Surrogate-model predictions

| compound | symmetry | system | functional | remark | result |
|---|---|---|---|---|---|
| Si | Fd-3m | +2 state of Sb_Si bound to a nearest-neighbour Si vacancy, diamond-cubic | estimated r2SCAN | - | energy barrier for diffusion (excluding formation) 1.97 eV |
| m-HfO2 | - | V_O-Fe_i complex | estimated HSE06 | - | binding energy (positive if they attract) (v_O(+2) + Fe_i(+4) → v_O–Fe_i(+6)) -1.48 eV |
| β-Ga2O3 | - | In_Ga-Fe_i pair | estimated HSE06 | - | binding energy (Fermi level at the conduction band's bottom) 0.07 eV |
| wurtzite AlN | - | Br on N's site next to Sc on Al's site | ML-HSE06 | shallow levels aren't counted | E(+2/+1) − E_VBM 4.2 eV |
| bulk hexagonal BN | - | Cl_N bound to a nearest-neighbour N vacancy with charge -1 | ML-HSE06 | - | hopping barrier for long-range diffusion 5.71 eV |
| HfZrO4 | Pc | Ca_Hf-Sr_Hf complex, an ordered alloy | ML-estimated HSE06 | - | binding energy for Ca_Hf(0) + Sr_Hf(0) → Ca_Hf–Sr_Hf(0) 0.83 eV |
| wurtzite ZnO | P63mc | Fe atom occupying a Zn site next to an extra, interstitial Fe atom | ML-estimated HSE06 | shallow levels aren't counted | transition level above valence band (+3/+2) 0.45 eV |
| monoclinic ZrO2 | - | rhenium at a zirconium site beside niobium in place of one zirconium atom | surrogate HSE06 | shallow levels aren't counted | thermodynamic +1/0 level above the valence band 3.76 eV |
| bixbyite In2O3 | - | La at an In site next to Li in place of one In atom | ML-estimated HSE06 | shallow levels aren't counted | ε(0/-1) referenced to the valence band edge 1.23 eV |
| α-quartz SiO2 | P3221 | single Na interstitial directly beside a single O interstitial | ML-HSE06 | shallow levels aren't counted | 0/-1 thermodynamic level (from VBM) 3.26 eV |
| bixbyite Sc2O3 | - | fluorine at an oxygen site beside carbon on the oxygen site | surrogate HSE06 | - | binding energy with pair and constituents neutral 2.46 eV |
| zinc-blende ZnS | F-43m | Br_S-V_Zn pair | ML-estimated HSE06 | - | binding energy of the pair in charge state -1 1.6 eV |